Machine-learning estimates, not calculations

## cubic ScB₁₂(100)/hexagonal BaAg₅(11-21) interface
ML-r2SCAN+rVV10 results
work of separation: 1.96 J/m²

## Pm-3m ZrRh3(100) on P6/mmm ZrB2(11-20)
ML-r2SCAN+rVV10 results
work of separation: 4.9 J/m²

## orthorhombic Y₃GaO₆(110)/tetragonal Bi₂O₂Te(112) interface
ML-r2SCAN+rVV10 results
work of separation: 1.12 J/m²

## tetragonal Na₂HgO₂(001)/GaSe(0001) (P-6m2) interface
ML-r2SCAN+rVV10 results
work of separation: 0.27 J/m²

## cubic Ta(110)/orthorhombic Ag₂BaSnSe₄(010) interface
ML-r2SCAN+rVV10 results
remark: this method failed a lab check: work of separation
work of separation: 2.4 J/m²

## cubic TiW(111) [bcc (111)]/orthorhombic Na₂PtO₂(001) interface
ML-r2SCAN+rVV10 results
remark: this method failed a lab check: work of separation
work of separation: 1.71 J/m²

## hexagonal Mg(10-10)/cubic TbHg(110) interface
ML-r2SCAN+rVV10 results
work of separation: 1.66 J/m²

## cubic Li(100)/tetragonal Ti₂N(111) interface
ML-r2SCAN+rVV10 results
work of separation: 1.66 J/m²

## cubic Co(100)/tetragonal TiGa₃(112) interface
ML-r2SCAN+rVV10 results
work of separation: 3.72 J/m²

## Fm-3m Rh(111) on Pm-3m YbIn(111)
ML-r2SCAN+rVV10 results
work of separation: 3.29 J/m²

## Hf(0001)–LaOBr(001) (matlockite type) interface
ML-r2SCAN+rVV10 results
remark: this method failed a lab check: a work of adhesion's change between two substrates
work of separation: 0.62 J/m²

## tetragonal ZrSiS(001)/orthorhombic YSi(010) interface
ML-r2SCAN+rVV10 results
work of separation: 1.48 J/m²

## cubic BN(100)/rhombohedral NaN₃(01-12) interface
ML-r2SCAN+rVV10 results
work of separation: 1.21 J/m²

## tetragonal CoSn₂(101)/rhombohedral TeO₃(01-12) interface
ML-r2SCAN+rVV10 results
remark: this method failed a lab check: work of separation
work of separation: 2.49 J/m²

## Cmce Bi2TeO6(010) on Pm-3m SrTiO3(100)
ML-r2SCAN+rVV10 results
work of separation: 1.64 J/m²

## trigonal PdTe₂(0001)/orthorhombic NbB(111) interface
ML-r2SCAN+rVV10 results
work of separation: 2.05 J/m²

## cubic YbPd(111)/cubic Cu(100) interface
ML-r2SCAN+rVV10 results
work of separation: 2.93 J/m²

## orthorhombic HfSi₂(010)/trigonal Ta₂N(10-10) interface
ML-r2SCAN+rVV10 results
work of separation: 5.43 J/m²

## rhombohedral Te₄O₉(0001)/cubic Rb₂S(111) interface
ML-r2SCAN+rVV10 results
work of separation: 0.61 J/m²

## monoclinic PbTi₃O₇(101)/cubic BN(110) interface
ML-r2SCAN+rVV10 results
work of separation: 0.87 J/m²

## Im-3m Na(110) on P-3m1 CaCd2P2(0001)
ML-r2SCAN+rVV10 results
remark: this method failed a lab check: work of separation
work of separation: 0.67 J/m²

## cubic Co(111)/monoclinic SnNb₂O₆(001) interface
ML-r2SCAN+rVV10 results
remark: this method failed a lab check: work of separation
work of separation: 1.55 J/m²

## cubic Pd(111)/cubic RbAu(100) interface
ML-r2SCAN+rVV10 results
remark: this method failed a lab check: work of separation
work of separation: 1.58 J/m²

## cubic Cu(100)/monoclinic SrNb₂O₆(011) interface
ML-r2SCAN+rVV10 results
remark: this method failed a lab check: work of separation
work of separation: 0.71 J/m²